Machine-learning estimates, not calculations

| formula | method | remark | work of interfacial separation [J/m2] |
|---|---|---|---|
| Li(100)/ferroelectric orthorhombic HfO2(110) interface | ML-estimated r²SCAN+rVV10 | this method failed a lab check: work of separation | 1.59 |